Surrogate-model predictions

Compound  Theory  Remark  Ideal work of separation [J/m^2]
Pm-3n Nb3Ge(111)/R-3m KLaS2(0001) interface  ML-estimated r2SCAN+rVV10  this method failed a lab check: work of separation  0.4
Pm-3m PrMg(100)/R-3m NaInS2(10-14) interface  ML-estimated r2SCAN+rVV10  this method failed a lab check: work of separation  1.9
Pm-3m BaZrO3(100)/I4/mmm Ca4Sb2O(001) interface  ML-estimated r2SCAN+rVV10  -  0.9
P63/mmc Os(0001)/Cmcm CsCuO(100) interface  ML-estimated r2SCAN+rVV10  this method failed a lab check: work of separation  1.3
Fm-3m TiC(100)/Fm-3m VN(100) interface  ML-estimated r2SCAN+rVV10  -  1.5
P63/mmc NiSb(10-10)/P4/mbm Nb3B2(100) interface  ML-estimated r2SCAN+rVV10  -  2.7
P63/mcm Sc5Ge3(10-10) on P63/mcm Sc5Si3(10-10)  ML-estimated r2SCAN+rVV10  -  3.7
P63/mmc Mg(10-10)/Fm-3m LaBi(100) interface  ML-estimated r2SCAN+rVV10  -  0.9
Fm-3m TbTe(100)/P63/mmc Zr2N2S(0001) interface  ML-estimated r2SCAN+rVV10  this method failed a lab check: work of separation  0.9
Pbam Ti9Se2(100)/Im-3m Fe(110) interface  ML-estimated r2SCAN+rVV10  -  4.6
P-6m2 MoP(0001)/I-42m Cu2CdSnS4(001) interface  ML-estimated r2SCAN+rVV10  this method failed a lab check: work of separation  3.3
P4/mmm Sr2Nb5O9(001)/Fmmm Rb2P3(111) interface  ML-estimated r2SCAN+rVV10  this method failed a lab check: work of separation  0.6
C2/m TaSb2(001)/P3221 SiO2(10-10) interface  ML-estimated r2SCAN+rVV10  this method failed a lab check: work of separation  3
P-62m Pd2Ge(10-10) on Im-3m Fe(110)  ML-estimated r2SCAN+rVV10  -  3.7
Fm-3m MgS(100) on P4/nmm LaSF(001)  ML-estimated r2SCAN+rVV10  -  0.3
Sc(0001) in contact with InTaO4(−111) (wolframite type)  ML-estimated r2SCAN+rVV10  this method failed a lab check: a work of adhesion's change between two substrates  3.7